Surrogate-model predictions

crystal, symmetry, case, theory, remark, result
θ-Al2O3, C2/m, 1NN complex of substitutional Ag on the Al site with one Ta atom in place of a host Al atom, estimated HSE06, shallow levels aren't counted, charge transition level (+1/0) below the conduction band minimum 5.21 eV
monoclinic HfO2, -, Li interstitial as a nearest neighbour of a single Cu interstitial, ML-HSE06, shallow levels aren't counted, energy of the +4/+3 transition below the conduction band bottom 5.23 eV